## SrBiN (space group No. 62)
ML-r2SCAN+rVV10 results
bulk modulus: 37.4 GPa

## TiW7As2 (space group No. 51)
ML-r²SCAN results
bulk modulus: 170 GPa